Surrogate-model predictions for known or invented materials (not calculations):

When amorphous Zr79Cu21 oxide is calculated with ML-r2SCAN+rVV10 (remark: a learned potential made the glass), the E is 130 GPa.